Machine-learning estimates, not calculations

With ML-estimated r2SCAN+rVV10, we obtain for an YbIn(110)/RbI(100) stack (remark: this method failed a lab check: work of separation) a work of separation of 0.4 J/m².

Calculations on Pbam Y4C5(100) on P63/mmc Re(0001) with ML-estimated r2SCAN+rVV10 yield a work of separation of 2.3 J/m².

With ML-estimated r2SCAN+rVV10, we obtain for a NbAs(001)/NiTiO$_{3}$(10$\bar{1}$1) stack (remark: this method failed a lab check: work of separation) a work of separation of 2.4 J/m².

Calculations on a K$_{2}$S(110)/rhombohedral LaAlO$_{3}$(10$\bar{1}$4) stack with ML-estimated r2SCAN+rVV10 yield a work of separation of 0.7 J/m².